Estimated by a model fitted to DFT

YF3 (space group Pnma), Fe migration by the interstitial mechanism, orthorhombic, charge +1 by surrogate DFT (r2SCAN) => migration barrier 1.1 eV
HfSiO4 (space group I41/amd), P migration by the vacancy mechanism, zircon-type, on O's site, paired with a vacancy of O, charge +3 by surrogate hybrid DFT (HSE06) => migration barrier 2.59 eV
θ-aluminium oxide (space group C2/m, No. 12), interstitial antimony (Sbᵢ) diffusion, charge state +3 by ML-estimated DFT (r2SCAN) => migration barrier 1.4 eV
monoclinic hafnium dioxide (space group P2₁/c, No. 14), interstitial phosphorus (Pᵢ) diffusion, charge state +3 by estimated DFT (r2SCAN) => migration barrier 2.54 eV
rhombohedral yttrium oxide fluoride (space group R3̄m, No. 166), interstitial manganese (Mnᵢ) diffusion, charge state +2 by ML-predicted hybrid DFT (HSE06) => migration barrier 2.03 eV
Si (space group Fd-3m), Nb migration by the interstitial mechanism, diamond-cubic, charge +2 by ML-predicted DFT (r2SCAN) => migration barrier 2.01 eV
ZrSiO4 (space group I41/amd), As migration by the interstitial mechanism, zircon-type, charge +5 by surrogate DFT (r2SCAN) => migration barrier 1.49 eV
ZnTe (space group F-43m), As migration by the interstitial mechanism, zinc-blende, charge +2 by ML-hybrid DFT (HSE06) => migration barrier 0.71 eV